crystal & symmetry & system & method & result \\
\hline
tetragonal Zr4S5N2 & I4cm, #108 & - & ML-r²SCAN & summed IR intensity ΣI_IR 15568 km/mol \\
In2GaB12Sb15 & P1 & - & ML-r2SCAN+rVV10 & predicted smallest direct gap including spin–orbit coupling (SOC) 0.6 eV \\
monoclinic Zn3Fe2Ce3 & C2/m, #12 & - & ML-r²SCAN & highest plasma frequency ω_p in any direction 2.5 eV \\
monoclinic CrMnF4 & P21/c, #14 & at 300 kelvin & ML-r2SCAN+U & cutoff frequency for 90% of the phonon heat transport 207 cm^-1 \\